Surrogate-model predictions

α-Al2O3, Y_Al-Na_i pair by surrogate HSE06 (remark: shallow levels aren't counted) -> transition level below conduction band (+1/-1) 0.8 eV
2H-WS2 (P63/mmc), In_W-Ti_W complex by estimated HSE06 -> pair binding energy (In_W(-1) + Ti_W(0) → In_W–Ti_W(-1)) 0.1 eV
diamond (C), Ga occupying one C site paired with Sn occupying one C site at nearest-neighbour distance by ML-HSE06 -> binding energy for all-neutral constituents 0.13 eV
wurtzite ZnO, 0 state of interstitial Si atoms by ML-predicted r2SCAN -> migration enthalpy 0.93 eV
zinc-blende SiGe (F-43m), In-on-Ge substitution immediately neighbouring F on the Si sublattice, an ordered alloy by ML-estimated HSE06 -> binding energy (positive if they attract) (F_Si(-1) + In_Ge(-1) → F_Si–In_Ge(-2)) 0.83 eV
zinc-blende InP, complex of a single Sn atom replacing In and B substituting for In at nearest-neighbour separation by ML-HSE06 -> charge-conserving binding energy for B_In(0) + Sn_In(+1) → B_In–Sn_In(+1) -0.03 eV
cubic BAs, C on the B sublattice directly beside a single Ag atom replacing B by ML-estimated HSE06 (remark: shallow levels aren't counted) -> +1/0 charge-state transition energy above the VBM 0.31 eV
zinc-blende ZnS (F-43m), B on Zn's site next to interstitial Cu by estimated HSE06 -> complex binding energy for total charge 0 1.53 eV
quartz-type GeO2, C_O–V_O complex in charge state +2 by estimated r2SCAN -> migration enthalpy 2.8 eV
wurtzite AlN, single N interstitial directly beside In at a site normally held by Al by ML-estimated HSE06 -> neutral-state association energy -0.12 eV
β-Si3N4, Cd atom occupying a Si site next to Zr replacing a Si atom by surrogate HSE06 -> neutral binding energy 0.36 eV
monoclinic ZrO2, interstitial Cr atom with interstitial Cr as its nearest neighbour by ML-predicted HSE06 (remark: shallow levels aren't counted) -> transition level above valence band (-1/-2) 5.03 eV
β-SiC, Mg in place of one Si atom next to substitutional Te on the C sublattice by estimated HSE06 (remark: shallow levels aren't counted) -> ε(+1/0) − E_V 0.47 eV
MgO, Cu(i) in charge state +2, rock-salt by surrogate r2SCAN -> kinetic barrier to long-range diffusion 0.86 eV
cubic In2O3, interstitial Co atom as a nearest neighbour of a single K interstitial by ML-estimated HSE06 (remark: shallow levels aren't counted) -> energy of the +3/+2 transition above the valence band top 1.59 eV
diamond cubic Si (Fd-3m), P_Si-Si_i complex by ML-estimated HSE06 -> binding energy associated with P_Si(+1) + Si_i(+2) → P_Si–Si_i(+3) -0.72 eV
ZnTe (F-43m), vacancy-assisted Si on Zn sites (with V_Zn), q = -2, zinc-blende by surrogate r2SCAN -> activation energy for migration 1.69 eV
hexagonal La2O3 (P-3m1), substitutional B on the La site adjacent to a vacancy on the O sublattice by ML-predicted HSE06 (remark: shallow levels aren't counted) -> transition level above valence band (-3/-4) 4.98 eV
ferroelectric orthorhombic HfO2, complex of tantalum at a hafnium site and a Ti_Hf substitution by surrogate HSE06 -> binding energy (positive if they attract) (Ta_Hf(+1) + Ti_Hf(0) → Ta_Hf–Ti_Hf(+1)) 0.15 eV
wurtzite GaN (P63mc), first-neighbour pair formed by the Si-on-Ga substitution and substitutional Nb on the Ga site by ML-HSE06 (remark: shallow levels aren't counted) -> E(+3/+2) − E_VBM 1.62 eV
crystalline InGaZnO4, with Ga and Zn ordered in rows, Ca-on-Zn substitution as a nearest neighbour of one Se atom in place of a host O atom by estimated HSE06 -> neutral-state association energy -0.09 eV
zinc-blende GaP, indium in place of one gallium atom next to molybdenum replacing a gallium atom by estimated HSE06 -> reaction energy gain for In_Ga(0) + Mo_Ga(+2) → In_Ga–Mo_Ga(+2) 0.02 eV
zinc-blende AlAs, Zr_Al-Cr_i complex by estimated HSE06 -> binding energy for Zr_Al(-1) + Cr_i(0) → Zr_Al–Cr_i(-1) 0.71 eV
zinc-blende GaAs, C on Ga's site next to interstitial F by ML-predicted HSE06 -> energy released by the reaction C_Ga(+1) + F_i(+1) → C_Ga–F_i(+2) 0.37 eV